Surrogate-model predictions

With estimated r2SCAN+rVV10, we obtain for cubic YPt2(100) grown on cubic LaPt2(100) a work of separation of 3.96 J/m².
Calculations on cubic Ge(100) grown on cubic Li2Te(111) with estimated r2SCAN+rVV10 yield a work of separation of 0.53 J/m².
Calculations on Cmcm YSi(001) on I41/a CaWO4(101) with estimated r2SCAN+rVV10 (remark: this method failed a lab check: work of separation) yield a work of separation of 0.9 J/m².
With estimated r2SCAN+rVV10, we obtain for Pt(111) on V-ended V3Si(001) (A15 structure) (remark: this method has passed no lab check, and failed one on pairs that react) a work of separation of 5.05 J/m².
Calculations on Ni(111) deposited on B-ended Mo2B(001) (CuAl2 structure) with estimated r2SCAN+rVV10 (remark: this method has passed no lab check, and failed one on pairs that react) yield a work of separation of 4.69 J/m².
Calculations on tetragonal CuAl2(101) grown on tetragonal Mo2N(101) with estimated r2SCAN+rVV10 yield a work of separation of 4.4 J/m².
Calculations on rhombohedral Mo3Te4(01-12) grown on tetragonal SrGa4(103) with estimated r2SCAN+rVV10 yield a work of separation of 0.75 J/m².
Calculations on I-42d CuAlSe2(110) on P-4m2 Ga2AsP(112) [zincblende (110)] with estimated r2SCAN+rVV10 yield a work of separation of 1.48 J/m².
With estimated r2SCAN+rVV10, we obtain for monoclinic Ta2O5(100) grown on orthorhombic Cu2ZnSiS4(010) a work of separation of 0.42 J/m².
With estimated r2SCAN+rVV10, we obtain for CuZn(110) deposited on Sr-ended SrSnO3(010) (orthorhombic perovskite structure) (remark: this method failed a lab check: a work of adhesion's change between two substrates) a work of separation of 0.8 J/m².
Calculations on cubic ErMg(100) grown on cubic TiTc(111) with estimated r2SCAN+rVV10 yield a work of separation of 3.6 J/m².
With estimated r2SCAN+rVV10, we obtain for P6/mmm LaGa2(0001) on Pm-3m ErMg(110) a work of separation of 2.5 J/m².
With estimated r2SCAN+rVV10, we obtain for Sb(0001) deposited on TaN-ended Ta2N(10−11) (ε-Fe2N structure) (remark: this method has passed no lab check, and failed one on pairs that react) a work of separation of 1.48 J/m².
With estimated r2SCAN+rVV10, we obtain for cubic InTe(100) grown on tetragonal BiOF(001) (remark: this method failed a lab check: work of separation) a work of separation of 0.4 J/m².
Calculations on P63/mcm Zr5Ge3(0001) on P6/mmm TiB2(0001) with estimated r2SCAN+rVV10 yield a work of separation of 4.75 J/m².
Calculations on CuZn(110) on YF3(001) (β-YF3 structure) with estimated r2SCAN+rVV10 (remark: this method failed a lab check: a work of adhesion's change between two substrates) yield a work of separation of 0.57 J/m².
Calculations on P63/mmc Mg(10-10) on Fm-3m Cu(110) with estimated r2SCAN+rVV10 yield a work of separation of 2.29 J/m².
With estimated r2SCAN+rVV10, we obtain for Cr(110) deposited on HfO2(100) (polar orthorhombic hafnia structure) (remark: this method failed a lab check: a work of adhesion's change between two substrates) a work of separation of 2.21 J/m².
With estimated r2SCAN+rVV10, we obtain for I4/mmm TiH2(112) on Fm-3m YSe(100) a work of separation of 1.11 J/m².
With estimated r2SCAN+rVV10, we obtain for cubic YRh2(111) grown on monoclinic La2Si2O7(001) (remark: this method failed a lab check: work of separation) a work of separation of 1.88 J/m².
With estimated r2SCAN+rVV10, we obtain for tetragonal FePd(001) grown on orthorhombic Sr2Ta2O7(010) (remark: this method failed a lab check: work of separation) a work of separation of 1.4 J/m².
Calculations on orthorhombic ThSe2(101) grown on orthorhombic LaYO3(001) with estimated r2SCAN+rVV10 yield a work of separation of 1.21 J/m².
With estimated r2SCAN+rVV10, we obtain for Cmcm TlI(010) on C2/c BiO2(11-1) a work of separation of 0.46 J/m².
With estimated r2SCAN+rVV10, we obtain for Pm-3m PrB6(111) on R-3c InF3(0001) (remark: this method failed a lab check: work of separation) a work of separation of 0.88 J/m².
With estimated r2SCAN+rVV10, we obtain for hexagonal Mo2GaC(0001) grown on hexagonal SrAg5(0001) a work of separation of 2.88 J/m².
Calculations on orthorhombic CuTe(001) grown on cubic SrTiO3(110) with estimated r2SCAN+rVV10 (remark: this method failed a lab check: work of separation) yield a work of separation of 0.32 J/m².
Calculations on Nb(110) deposited on YAlO3(001) (orthorhombic perovskite structure) with estimated r2SCAN+rVV10 (remark: this method failed a lab check: a work of adhesion's change between two substrates) yield a work of separation of 2.08 J/m².
With estimated r2SCAN+rVV10, we obtain for orthorhombic Nb2C(100) grown on tetragonal BaS3(101) (remark: this method failed a lab check: work of separation) a work of separation of 3.19 J/m².
With estimated r2SCAN+rVV10, we obtain for Pb(111) deposited on Sr-ended SrSnO3(010) (orthorhombic perovskite structure) (remark: this method failed a lab check: a work of adhesion's change between two substrates) a work of separation of 0.65 J/m².
With estimated r2SCAN+rVV10, we obtain for hexagonal YSi2(11-20) grown on hexagonal Mg(0001) a work of separation of 1.26 J/m².
Calculations on tetragonal HfO2(100) grown on orthorhombic BiVO4(010) with estimated r2SCAN+rVV10 yield a work of separation of 1.23 J/m².
With estimated r2SCAN+rVV10, we obtain for cubic YPt2(111) grown on orthorhombic InBr(010) (remark: this method failed a lab check: work of separation) a work of separation of 1.53 J/m².